A fitted model's guesses for known or invented materials (not first-principles results).

Compound  Space group  System  Functional  Remark  Result
amorphous As19Ga17S64  -  -  an ML model of a learned potential  -  density 3.00 g/cm³
amorphous C0.67W0.13H0.12N0.08 (mass density 2.867 g cm⁻³)  -  -  ML-r2SCAN+rVV10  a learned potential made the glass  formation energy 0.39 eV/atom
tetragonal TaPd3 intermetallic  #139  -  ML-r²SCAN  -  phonon-limited resistivity at 300 K 10.2 μΩ cm
HfN(001)–Pb(001) interface  -  -  ML-r2SCAN+rVV10  this method failed a lab check  work of separation 1.39 J/m²
Gd4InSi  P21/m  -  ML-r²SCAN  -  plasma frequency 1.71 eV
ZrMoN  P4/mmm  neutral Zr vacancy, Zr-rich  ML-r²SCAN  -  formation energy 4.67 eV
monoclinic Ni3Fe8TeO18  #7  -  ML-r2SCAN+U  -  bulk modulus 194 GPa
trigonal BaNbAsO6  #149  -  ML-r²SCAN  -  hole mass 2.74 m_e
Nb(110) [Im-3m]/Cu2GeS3(010) [Cc] contact  -  -  ML-r2SCAN+rVV10 with HSE06 band edges  this method failed a lab check  electron barrier 0.28 eV
BeGa2S4  I-4  -  ML-GGA-PBEsol  -  estimated band gap 2.58 eV
amorphous Nb75La14Si11 oxide  -  -  ML-r2SCAN+rVV10  a learned potential made the glass  density 4.43 g/cm³
PbSe(110) [Fm-3m]/La2O3(0001) [P-3m1]  -  -  ML-r2SCAN+rVV10  this method failed a lab check  work of separation 0.54 J/m²